Calculated results with some random noise added

B3 aluminum arsenide, pair made of O at the As position and an As vacancy defect by approximate HSE06 (remark: the host may rearrange around O_As–v_As(0); the host may rearrange around O_As–v_As(-1); O_As–v_As can rearrange into a lower defect) -> acceptor ionization energy (0/-) 2 eV
4H-silicon carbide in P63mc, pair made of a Si-on-C antisite and the C self-interstitial by approximate HSE06 (remark: Si_C–C_i(+4) has rearranged away from the named sites; Si_C–C_i(+4) may not be converged; Si_C–C_i(+2) has rearranged away from the named sites) -> (4+/2+) level relative to the valence band maximum 1.3 eV
silicon-I, pair made of Ge on a lattice site and an interstitial C atom by approximate HSE06 -> pairing energy for Fermi level at the valence band maximum (positive if bound) 0.2 eV
hexagonal gallium nitride, pair made of Mn at the Ga position and Si at the Ga position by approximate HSE06 -> pairing energy for Mn(Ga)^- + Si(Ga)^+ → (Mn(Ga)–Si(Ga))^0 (positive if bound) 0.36 eV
monoclinic HfO2 in P21/c, Ba on Hf's site next to Mg on Hf's site by approximate HSE06 (remark: the host may rearrange around Ba_Hf–Mg_Hf(-2); the host may rearrange around Ba_Hf(0)) -> pairing energy for Ba(Hf)^0 + Mg(Hf)^2- → (Ba(Hf)–Mg(Hf))^2- (positive if bound) 1.88 eV
wurtzite zinc oxide, pair made of N at the O position and an O vacancy defect by approximate HSE06 -> (+/-) level's depth below the conduction band minimum -0.24 eV
hexagonal lanthanum oxide in P-3m1, pair made of Hf at the La position and an O vacancy defect by approximate HSE06 (remark: a level of Hf_La(0) may be missing) -> pairing energy for neutral pair from neutral constituents (positive if bound) -0.03 eV
cubic BAs in F-43m, vacancy of B next to interstitial H by approximate HSE06 -> (0/-) level's depth below the conduction band minimum 1.08 eV